Output of a DFT surrogate for possibly hypothetical materials (not first-principles results):

Task: estimate the ML-r2SCAN+rVV10 result for a (21-31)-oriented PaAu2 surface [P6/mmm].
Answer: electron work function 3.81 eV

Q: What does an ML model of the study of a defect (r2SCAN, against HSE06's band edges) give for a Fe(Ga) center in gallium sesquioxide [C2/m] (remark: further charges may be stable)?
A: The E_form (mid-gap Fermi level, growth conditions favoring the defect) is 0.27 eV.

Q: What does ML-HSE06 with spin–orbit coupling give for the GaSb–GaAs heterointerface, (001) orientation, at the in-plane lattice constant of GaSb (remark: this method failed a lab check)?
A: The valence band offset (GaSb relative to GaAs) is 0.22 eV.

Task: estimate the ML-r2SCAN result for Ti2Cr4Ga3C3 [C2/c].
Answer: modulus of elasticity in shear 118 GPa

Task: estimate the ML-HSE06 with spin–orbit coupling result for the Sn0.0625Si0.9375–Ge heterointerface, (001) orientation, at the in-plane lattice constant of Si (remark: this method failed a lab check).
Answer: conduction band offset (Ge relative to Si0.9375Sn0.0625) 0.42 eV

Q: What does ML-r2SCAN+rVV10 give for a-Hf–La–Al–O–N (26.8 at.% Hf, 8.7 at.% La, 2.3 at.% Al, 46.7 at.% O and 15.6 at.% N) (remark: a learned potential made the glass)?
A: The tensile modulus is 129 GPa.

Q: What does ML-r2SCAN give for amorphous Hf74Cu26 oxide (remark: a learned potential made the glass)?
A: The zero-frequency dielectric constant is 18.9.

Q: What does ML-r2SCAN+rVV10 give for a-WTeSe (atomic ratio W:Te:Se = 25:46:29) (remark: a learned potential made the glass)?
A: The tensile modulus is 29.2 GPa.